Estimates, from a fitted model

For each compound: ML-estimated forbidden gap [eV]; ML-estimated volume per atom [Å³]
Ca0.4Ba0.6NbNO2 is 2.1 13.67
Tm$_{0.7}$Lu$_{0.3}$SbO$_{4}$ is 4.2 12.42
SrPr$_{2}$Ti$_{3}$O$_{10}$ is 3.3 12.50
Cs$_{0.75}$Rb$_{0.25}$GaS$_{2}$ is 3.7 29.2
DyLaMo2O9 is 3.5 14.34
hexagonal Al$_{0.23}$Sc$_{0.77}$N (P6$_{3}$mc, no. 186) is 2.4 11.24
Lu2NiReO6 is 1.2 11.22
SnF$_{2}$Se$_{3}$O$_{3}$ is 2.9 17.58
monoclinic Sc$_{3.2}$Pt$_{0.8}$Se$_{3}$S$_{4}$ (C2/m, no. 12) is 1.1 21.4
cubic Ag$_{2}$Mo$_{0.9}$W$_{0.1}$O$_{4}$ (Fd$\bar{3}$m, no. 227) is 3.3 14.32
Cs2Pb3C3O9F2 is 4.2 16.73
La$_{6}$B$_{0.95}$As$_{0.05}$N$_{3}$O$_{6}$ is 2.4 15.85
AuCN0.6O0.4 is 2.5 17.47
Cu$_{2.09}$Zn$_{1.06}$Ge$_{0.912}$Sn$_{0.038}$Se$_{4}$ is 1.3 21.8
orthorhombic Ba$_{0.65}$Sr$_{0.35}$SnO$_{3}$ (Pnma, no. 62) is 3.7 13.67
Mg$_{2}$SiSe$_{2}$S$_{2}$ is 3.4 21.8
Ba$_{0.94}$Ca$_{0.06}$V$_{2}$O$_{6}$ is 2.8 15.29
SrSbClO2 is 3.6 19.06
Bi0.94AgSb0.06Se6P2 is 1.4 25.4
NbCuS$_{3}$ is 1.1 19.84
Mo0.28W0.72S1.44Se0.56 is 1.9 18.46
Cd$_{0.91}$Bi$_{0.09}$O is 2.6 13.71
K$_{2}$CuCl$_{4}$ is 1.9 26.9
Cs6BaSe4 (P63mc) is 3.2 43.6